Approximate values: calculated results with some random noise added.

Next is the CdTe/Hg₀.₀₆₂₅Zn₀.₀₆₂₅Cd₀.₈₇₅Te heterojunction on CdTe(001), where approximate HSE06+SOC puts the electron barrier from the first layer into the second at about -0.19 eV.
We consider In0.75Ga0.25P0.8125Sb0.1875/InP on InP(001), for which the approximate HSE06+SOC electron barrier from the first layer into the second is 0.23 eV.
Checked the approximate HSE06+SOC electron barrier from the first layer into the second for MgS0.8125Te0.1875/Hg0.125Cd0.875S on InP(110) and got -1.35 eV.
The approximate dielectric-dependent hybrid+SOC result for the electron barrier from the first layer into the second of β-Al0.75In0.25GaO3/β-Ga2O3 on β-Al1.25Ga0.75O3(010) is -0.5 eV.
Result for Al0.0625Ga0.9375As/In0.5Al0.125Ga0.375P on GaAs(001), approximate HSE06+SOC level, electron barrier from the first layer into the second: about 0.1 eV.
The approximate HSE06+SOC data give the electron barrier from the first layer into the second for In0.4375Ga0.5625P/AlAs on GaAs(001) as about -0.1 eV.
Here the electron barrier from the first layer into the second for the Al₀.₆₈₇₅In₀.₃₁₂₅P/Zn₀.₂₅Mg₀.₇₅S₀.₈₇₅Te₀.₁₂₅ heterojunction on Ge(110) (remark: this method failed a lab check: barrier for electrons) is given by approximate HSE06+SOC as about 0.4 eV.
The approximate HSE06+SOC electron barrier from the first layer into the second for the GaAs/Ge heterojunction on GaAs(110) (remark: this method failed a lab check: barrier for electrons) is about 0.09 eV.
For the electron barrier from the first layer into the second for the GaP/Ga₀.₈₇₅In₀.₁₂₅P heterojunction on In₀.₁₂₅Ga₀.₈₇₅P(001), the approximate HSE06+SOC value is 0.03 eV.
Within the approximate HSE06+SOC approximation, the electron barrier from the first layer into the second for the Ge/In₀.₀₆₂₅Ga₀.₉₃₇₅P₀.₆₈₇₅Sb₀.₃₁₂₅ heterojunction on Ge(110) (remark: this method failed a lab check: barrier for electrons) takes the value about 0.2 eV.
Q: What is the approximate HSE06+SOC electron barrier from the first layer into the second for the Ga₀.₈₁₂₅In₀.₁₈₇₅N/GaN heterojunction on GaN(0001)? A: about 0.49 eV.
